Crystal, Method, Remark, Result
In₀.₉₃₇₅Ga₀.₀₆₂₅As₀.₉₃₇₅Sb₀.₀₆₂₅/In₀.₆₈₇₅Ga₀.₃₁₂₅As₀.₃₇₅Sb₀.₆₂₅ on InAs(001), ML-HSE06+SOC, this method failed a lab check, E_v(In₀.₉₃₇₅Ga₀.₀₆₂₅As₀.₉₃₇₅Sb₀.₀₆₂₅) - E_v(In₀.₆₈₇₅Ga₀.₃₁₂₅As₀.₃₇₅Sb₀.₆₂₅) -0.47 eV
GaAs/AlAs0.75Sb0.25 on GaP(001), ML-HSE06+SOC, this method failed a lab check, E_v(GaAs) - E_v(AlAs₀.₇₅Sb₀.₂₅) 0.07 eV
In₀.₄₃₇₅Al₀.₅₆₂₅As/In₀.₅₆₂₅Al₀.₄₃₇₅P on InP(001), ML-HSE06+SOC, this method failed a lab check, E_v(In₀.₄₃₇₅Al₀.₅₆₂₅As) - E_v(In₀.₅₆₂₅Al₀.₄₃₇₅P) 0.24 eV
Hf/AlAs₀.₈₇₅P₀.₁₂₅ on GaAs(110), ML-HSE06+SOC, this method failed a lab check, E_v(Hf) - E_v(AlAs₀.₈₇₅P₀.₁₂₅) 0.15 eV
Al0.9375Ga0.0625As0.125P0.875/ZnS0.125Se0.875 on GaAs(001), ML-HSE06+SOC, this method failed a lab check, E_v(Al₀.₉₃₇₅Ga₀.₀₆₂₅As₀.₁₂₅P₀.₈₇₅) - E_v(ZnS₀.₁₂₅Se₀.₈₇₅) 0.21 eV
In₀.₇₅Ga₀.₂₅As/In₀.₁₈₇₅Al₀.₈₁₂₅Sb on In₀.₂₅Al₀.₇₅As(001), ML-HSE06+SOC, this method failed a lab check, E_v(In₀.₇₅Ga₀.₂₅As) - E_v(In₀.₁₈₇₅Al₀.₈₁₂₅Sb) -0.58 eV
In₀.₂₅Al₀.₇₅As/In₀.₃₇₅Al₀.₆₂₅As on GaAs₀.₈₁₂₅P₀.₁₈₇₅(001), ML-HSE06+SOC, this method failed a lab check, E_v(In₀.₂₅Al₀.₇₅As) - E_v(In₀.₃₇₅Al₀.₆₂₅As) -0.12 eV
In₀.₁₂₅Ga₀.₈₇₅P/Al₀.₅₆₂₅Ga₀.₄₃₇₅P on GaAs(001), ML-HSE06+SOC, this method failed a lab check, E_v(In₀.₁₂₅Ga₀.₈₇₅P) - E_v(Al₀.₅₆₂₅Ga₀.₄₃₇₅P) 0.30 eV
Al₀.₇₅Ga₀.₂₅As₀.₄₃₇₅P₀.₅₆₂₅/GaAs on GaAs(001), ML-HSE06+SOC, this method failed a lab check, E_v(Al₀.₇₅Ga₀.₂₅As₀.₄₃₇₅P₀.₅₆₂₅) - E_v(GaAs) -0.62 eV
Al0.75Ga0.25As0.1875P0.5625Sb0.25/In0.1875Al0.8125As0.625Sb0.375 on In0.625Al0.375As(001), ML-HSE06+SOC, this method failed a lab check, E_v(Al₀.₇₅Ga₀.₂₅As₀.₁₈₇₅P₀.₅₆₂₅Sb₀.₂₅) - E_v(In₀.₁₈₇₅Al₀.₈₁₂₅As₀.₆₂₅Sb₀.₃₇₅) -0.06 eV
GaAs/AlAs₀.₉₃₇₅P₀.₀₆₂₅ on InP(001), ML-HSE06+SOC, this method failed a lab check, E_v(GaAs) - E_v(AlAs₀.₉₃₇₅P₀.₀₆₂₅) 0.59 eV
AlAs₀.₃₁₂₅Sb₀.₆₈₇₅/InAs₀.₉₃₇₅Sb₀.₀₆₂₅ on MgS₀.₅Te₀.₅(110), ML-HSE06+SOC, this method failed a lab check, E_v(AlAs₀.₃₁₂₅Sb₀.₆₈₇₅) - E_v(InAs₀.₉₃₇₅Sb₀.₀₆₂₅) -0.04 eV
ZnSe₀.₅Te₀.₅/InAs₀.₃₇₅P₀.₅Sb₀.₁₂₅ on InP(001), ML-HSE06+SOC, this method failed a lab check, E_v(ZnSe₀.₅Te₀.₅) - E_v(InAs₀.₃₇₅P₀.₅Sb₀.₁₂₅) -0.44 eV
In0.8125Ga0.1875As/Al0.875Ga0.125As0.6875Sb0.3125 on GaP(001), ML-HSE06+SOC, this method failed a lab check, E_v(In₀.₈₁₂₅Ga₀.₁₈₇₅As) - E_v(Al₀.₈₇₅Ga₀.₁₂₅As₀.₆₈₇₅Sb₀.₃₁₂₅) 0.17 eV
In₀.₆₈₇₅Al₀.₃₁₂₅As₀.₂₅Sb₀.₇₅/In₀.₁₂₅Ga₀.₈₇₅As on In₀.₈₁₂₅Al₀.₁₈₇₅As(001), ML-HSE06+SOC, this method failed a lab check, E_v(In₀.₆₈₇₅Al₀.₃₁₂₅As₀.₂₅Sb₀.₇₅) - E_v(In₀.₁₂₅Ga₀.₈₇₅As) 0.38 eV
Al₀.₀₆₂₅Ga₀.₉₃₇₅As₀.₁₈₇₅Sb₀.₈₁₂₅/In₀.₆₂₅Al₀.₃₇₅As on GaAs(001), ML-HSE06+SOC, this method failed a lab check, E_v(Al₀.₀₆₂₅Ga₀.₉₃₇₅As₀.₁₈₇₅Sb₀.₈₁₂₅) - E_v(In₀.₆₂₅Al₀.₃₇₅As) 0.94 eV
In₀.₀₆₂₅Ga₀.₉₃₇₅N/In₀.₀₆₂₅Al₀.₉₃₇₅N on GaN(101̄0), ML-HSE06+SOC, this method failed a lab check, E_v(In₀.₀₆₂₅Ga₀.₉₃₇₅N) - E_v(In₀.₀₆₂₅Al₀.₉₃₇₅N) 0.59 eV
Cd₀.₂₅Mg₀.₇₅Se₀.₆₈₇₅Te₀.₃₁₂₅/Hg₀.₂₅Mg₀.₇₅Se on GaSb(001), ML-HSE06+SOC, this method failed a lab check, E_v(Cd₀.₂₅Mg₀.₇₅Se₀.₆₈₇₅Te₀.₃₁₂₅) - E_v(Hg₀.₂₅Mg₀.₇₅Se) 0.28 eV
In0.125Al0.875N/Al0.5625Ga0.4375N on In0.25Al0.75N(10−10), ML-HSE06+SOC, this method failed a lab check, E_v(In₀.₁₂₅Al₀.₈₇₅N) - E_v(Al₀.₅₆₂₅Ga₀.₄₃₇₅N) -0.11 eV
Al₀.₆₂₅Ga₀.₃₇₅N/Mg₀.₀₆₂₅Zn₀.₉₃₇₅O on ZnO(0001), ML-HSE06+SOC, this method failed a lab check, E_v(Al₀.₆₂₅Ga₀.₃₇₅N) - E_v(Mg₀.₀₆₂₅Zn₀.₉₃₇₅O) -0.26 eV
Zn0.1875Cd0.8125Se/In0.625Al0.25Ga0.125As0.6875Sb0.3125 on InAs(110), ML-HSE06+SOC, this method failed a lab check, E_v(Zn₀.₁₈₇₅Cd₀.₈₁₂₅Se) - E_v(In₀.₆₂₅Al₀.₂₅Ga₀.₁₂₅As₀.₆₈₇₅Sb₀.₃₁₂₅) -1.05 eV
MgS0.9375Se0.0625/In0.1875Al0.25Ga0.5625As0.3125Sb0.6875 on Ge(110), ML-HSE06+SOC, this method failed a lab check, E_v(MgS₀.₉₃₇₅Se₀.₀₆₂₅) - E_v(In₀.₁₈₇₅Al₀.₂₅Ga₀.₅₆₂₅As₀.₃₁₂₅Sb₀.₆₈₇₅) -2.49 eV
Al0.9375Ga0.0625Sb/InAs on In0.375Ga0.625Sb(001), ML-HSE06+SOC, this method failed a lab check, E_v(Al₀.₉₃₇₅Ga₀.₀₆₂₅Sb) - E_v(InAs) 0.08 eV
Si0.28125Ge0.71875/In0.0625Al0.75Ga0.1875As0.5P0.5 on Ge(001), ML-HSE06+SOC, this method failed a lab check, E_v(Si₀.₂₈₁₂₅Ge₀.₇₁₈₇₅) - E_v(In₀.₀₆₂₅Al₀.₇₅Ga₀.₁₈₇₅As₀.₅P₀.₅) 0.96 eV
AlSb/In0.125Ga0.875Sb on GaSb(001), ML-HSE06+SOC, this method failed a lab check, E_v(AlSb) - E_v(In₀.₁₂₅Ga₀.₈₇₅Sb) -0.49 eV
InP0.0625Sb0.9375/CdS0.0625Te0.9375 on CdTe(110), ML-HSE06+SOC, this method failed a lab check, E_v(InP₀.₀₆₂₅Sb₀.₉₃₇₅) - E_v(CdS₀.₀₆₂₅Te₀.₉₃₇₅) 0.71 eV
Hg₀.₆₂₅Cd₀.₃₇₅Se/In₀.₆₂₅Al₀.₃₇₅As₀.₅P₀.₅ on InP(110), ML-HSE06+SOC, this method failed a lab check, E_v(Hg₀.₆₂₅Cd₀.₃₇₅Se) - E_v(In₀.₆₂₅Al₀.₃₇₅As₀.₅P₀.₅) 0.20 eV
In₀.₆₂₅Al₀.₃₇₅P/Ge on GaAs(001), ML-HSE06+SOC, this method failed a lab check, E_v(In₀.₆₂₅Al₀.₃₇₅P) - E_v(Ge) -1.14 eV
In0.5Ga0.5As/In0.625Al0.25Ga0.125As on InP0.75Sb0.25(001), ML-HSE06+SOC, this method failed a lab check, E_v(In₀.₅Ga₀.₅As) - E_v(In₀.₆₂₅Al₀.₂₅Ga₀.₁₂₅As) 0.17 eV
In₀.₁₈₇₅Al₀.₅₆₂₅Ga₀.₂₅As₀.₈₇₅P₀.₁₂₅/Ge on AlP(001), ML-HSE06+SOC, this method failed a lab check, E_v(In₀.₁₈₇₅Al₀.₅₆₂₅Ga₀.₂₅As₀.₈₇₅P₀.₁₂₅) - E_v(Ge) -0.97 eV
In₀.₃₁₂₅Al₀.₁₈₇₅Ga₀.₅As₀.₃₁₂₅P₀.₆₈₇₅/MgS on GaAs(001), ML-HSE06+SOC, this method failed a lab check, E_v(In₀.₃₁₂₅Al₀.₁₈₇₅Ga₀.₅As₀.₃₁₂₅P₀.₆₈₇₅) - E_v(MgS) 2.23 eV
In0.125Ga0.875Sb/In0.75Ga0.25As0.4375Sb0.5625 on InP0.5Sb0.5(110), ML-HSE06+SOC, this method failed a lab check, E_v(In₀.₁₂₅Ga₀.₈₇₅Sb) - E_v(In₀.₇₅Ga₀.₂₅As₀.₄₃₇₅Sb₀.₅₆₂₅) 0.20 eV